At the ML-HSE06 level, BaV4Cl12 (Pmmm, no. 47) shows a predicted energy gap of 0.11 eV.
At the ML-HSE06 level, TmAsS (Pnma, no. 62) (remark: 4f levels left out) shows a predicted energy gap of 0.04 eV.
At the ML-HSE06 level, K3GaBi4 (I-42m, no. 121) shows a predicted energy gap of 0.41 eV.
At the ML-HSE06 level, BaZn2LaSb (P21/m, no. 11) shows a predicted energy gap of 0.00 eV.